Estimates for ideal, clean interfaces

## AlGaN2(100) [Pmc2_1] [wurtzite (11-20)]/ZrO2(110) [Fm-3m] stack
ML-estimated r²SCAN+rVV10 results
work of separation: 2 J/m²

## MoO2(10-1) [P2_1/c]/Ta5B6(010) [Cmmm] stack
ML-estimated r²SCAN+rVV10 results
work of separation: 2.6 J/m²

## La(111)/Zr-terminated orthorhombic perovskite-structured CaZrO3(010) interface
ML-estimated r²SCAN+rVV10 results
remark: this method failed a lab check: a work of adhesion's change between two substrates
work of separation: 1.6 J/m²

## TiC(100) [Fm-3m]/ScAl3(100) [Pm-3m] stack
ML-estimated r²SCAN+rVV10 results
work of separation: 2.3 J/m²

## NdSb(100) [Fm-3m]/BaTiO3(100) [P4mm] stack
ML-estimated r²SCAN+rVV10 results
remark: this method failed a lab check: work of separation
work of separation: 1.1 J/m²

## BaSnO3(100) [Pm-3m]/Na2HgO2(001) [I4/mmm] stack
ML-estimated r²SCAN+rVV10 results
work of separation: 1 J/m²

## VIr3(100) [Pm-3m]/Bi2SiO5(100) [Cmc2_1] stack
ML-estimated r²SCAN+rVV10 results
remark: this method failed a lab check: work of separation
work of separation: 3.7 J/m²

## FePd(001) [P4/mmm]/YN(100) [Fm-3m] stack
ML-estimated r²SCAN+rVV10 results
remark: this method failed a lab check: work of separation
work of separation: 2.5 J/m²